a-Ge48Te41Se11 was studied in ML-r²SCAN+rVV10 (remark: a learned potential made the glass), where its dens. equals 5.38 g/cm^3.

Within ML-r²SCAN+rVV10, a-(La2O3)0.389(SrO)0.611 (remark: a learned potential made the glass) is found to have a dens. of 5.35 g/cm^3.

Within ML-r²SCAN+rVV10, a-(TeO2)0.936(Sc2O3)0.064 (remark: a learned potential made the glass) is found to have a dens. of 5.37 g/cm^3.

Within ML-r²SCAN+rVV10, a-(TiO2)0.513(MgO)0.417(Al2O3)0.07 (remark: a learned potential made the glass) is found to have a dens. of 3.54 g/cm^3.